Calculated results with some random noise added

| Compound | System | Theory | Remark | E_C − ε(+1/0) [eV] |
|---|---|---|---|---|
| monoclinic HfO2 | Ba_Hf-Sn_Hf complex | approximate HSE06 | the host may rearrange around Ba_Hf–Sn_Hf(+1); a lower state of Ba_Hf–Sn_Hf(+1) may be missing; the host may rearrange around Ba_Hf–Sn_Hf(0) | 4.79 |